formula & theory & remark & result \\
\hline
PbTiO3/LaGaO3 heterostructure, strained to SrTiO3 (001) & an ML model of a dielectric-dependent hybrid + SOC & this method failed a lab check & conduction band offset of LaGaO3 with respect to PbTiO3 2.13 eV \\
Li0.5K0.5TaO3/NaTaO3 heterostructure, strained to SrTiO3 (001) & an ML model of a dielectric-dependent hybrid + SOC & this method failed a lab check & conduction band offset of NaTaO3 with respect to K0.5Li0.5TaO3 0.10 eV \\
AgTa0.5Nb0.5O3/Y0.5Bi0.5GaO3 on CaTiO3(001) & an ML model of a dielectric-dependent hybrid + SOC & this method failed a lab check & conduction band offset of Y0.5Bi0.5GaO3 with respect to AgTa0.5Nb0.5O3 1.90 eV \\
Pb0.5Sr0.5HfO3/KTaO3 heterostructure, strained to BiScO3 (001) & an ML model of a dielectric-dependent hybrid + SOC & this method failed a lab check & conduction band offset of KTaO3 with respect to Sr0.5Pb0.5HfO3 -1.34 eV \\
PbTi0.75Hf0.25O3/Na0.5K0.5SbO3 heterostructure, strained to PbSnO3 (001) & an ML model of a dielectric-dependent hybrid + SOC & this method failed a lab check & conduction band offset of K0.5Na0.5SbO3 with respect to PbHf0.25Ti0.75O3 -1.98 eV \\
PbHfO3/Ca0.5Pb0.5Sn0.5Ti0.5O3 heterostructure, strained to Ba0.5Sr0.5TiO3 (001) & an ML model of a dielectric-dependent hybrid + SOC & this method failed a lab check & conduction band offset of Ca0.5Pb0.5Sn0.5Ti0.5O3 with respect to PbHfO3 0.68 eV \\
β-In0.25Ga1.75O3/β-AlIn0.25Ga0.75O3 on β-Al0.75Ga1.25O3(010) & an ML model of a dielectric-dependent hybrid + SOC & this method failed a lab check & conduction band offset of β-AlIn0.25Ga0.75O3 with respect to β-In0.25Ga1.75O3 0.90 eV \\
Bi0.5La0.5ScO3/Ag0.5K0.5TaO3 heterostructure, strained to KNbO3 (001) & an ML model of a dielectric-dependent hybrid + SOC & this method failed a lab check & conduction band offset of K0.5Ag0.5TaO3 with respect to La0.5Bi0.5ScO3 -0.95 eV \\